Estimates, from a fitted model

Columns: ML-estimated lattice constant a [ångströms]; ML-estimated tensile modulus [GPa]; ML-estimated hardness [GPa]; ML-estimated thermal conductivity [W/mK]
ErAlNi (space group P-62m), 7.02 106 5.6 15.9
RhSF (space group P63/mmc), 3.740 91 6.0 11.0
TbNi4Ru (space group P6/mmm), 5.040 186 5.2 22.4
TbInGa (space group P6/mmm), 4.449 106 2.71 16.3
LaTl0.85K0.15Se2 (space group R-3m), 5.434 50 1.54 0.83
YbZrSn (space group P-62m), 5.116 93 3.39 4.86
Sr5Tb8Zn4O21 (space group I4/m), 8.22 165 8.1 1.86
VBH4NO4F (space group P213), 7.59 49.5 2.53 1.83
SrFCl0.07H0.93 (space group P4/nmm), 4.587 74 2.22 2.16
AlSc3Si (space group Pm-3m), 5.312 154 8.0 3.66
AsGeIr (space group P-62m), 6.75 231 9.9 11.2
CaFeSbO6 (space group P312), 4.937 137 5.8 5.8
InNa4 (space group I4/m), 9.05 11.3 0.499 22.7
BaBr0.55Cl0.45F (space group P4/nmm), 4.472 51 1.10 1.45
CuSbS (space group P213), 5.410 67 2.90 2.16
HfAl1.38Cu0.62 (space group P63/mmc), 5.374 218 7.8 23.9
K10GeP3 (space group P-3m1), 7.58 19.2 0.96 0.81
CoLa0.75Ho0.25S2.012 (space group R-3m), 5.796 99 3.28 1.27
Al4.25CrIn0.75Ir1.52 (space group I4/mmm), 5.211 193 6.5 7.6
HfGeAu (space group F-43m), 4.386 159 3.74 9.5
BeGaBr6 (space group R-3), 7.52 16.9 1.07 1.19
H4Zr5O12 (space group P-3m1), 4.748 173 9.0 4.11
Y0.97Tm0.03Pd2Si2 (space group I4/mmm), 4.117 151 5.5 33.1
Mn2Ga2Se5 (space group P-3m1), 3.876 52 2.37 2.81